Compound  Space group  Functional  Volume-normalised absorption cross-section of a small spherical particle in water over 400–700 nm [μm²/μm³]
YHfCu6  Pmm2  ML-r2SCAN  20
YSc2Ag2  Imm2  ML-r2SCAN  26